Estimated by a model fitted to DFT

Task: estimate the ML-DFT-HSE06 result for the Mg vacancy adjacent to Be at an interstitial site ($\mathrm{V_{Mg}}$–$\mathrm{Be_{i}}$) in MgO.
Answer: E$_{b}$ ($\mathrm{V_{Mg}}^{-2}$ + $\mathrm{Be_{i}}^{+2}$ → ($\mathrm{V_{Mg}}$-$\mathrm{Be_{i}}$)$^{0}$, isolated defects minus complex) 3.72 eV

Q: What does surrogate DFT-HSE06 give for Mo on Zr's site next to N on O's site in ZrSiO4 (I41/amd)?
A: The E$_{b}$ ($\mathrm{Mo_{Zr}}^{+2}$ + $\mathrm{N_{O}}^{-1}$ → ($\mathrm{Mo_{Zr}}$-$\mathrm{N_{O}}$)$^{+1}$, isolated defects minus complex) is 1.87 eV.

Task: estimate the ML-DFT-HSE06 result for a Ca dopant on a Mo site adjacent to a W dopant on a Mo site ($\mathrm{Ca_{Mo}}$–$\mathrm{W_{Mo}}$) in 2H-MoS$_{2}$.
Answer: E$_{b}$ (neutral pair from neutral constituents, isolated defects minus complex) 0.1 eV

Task: estimate the ML-estimated DFT-HSE06 result for a W dopant on an Al site adjacent to H at an interstitial site ($\mathrm{W_{Al}}$–$\mathrm{H_{i}}$) in AlN.
Answer: E$_{b}$ ($\mathrm{W_{Al}}^{0}$ + $\mathrm{H_{i}}^{-1}$ → ($\mathrm{W_{Al}}$-$\mathrm{H_{i}}$)$^{-1}$, isolated defects minus complex) 0.84 eV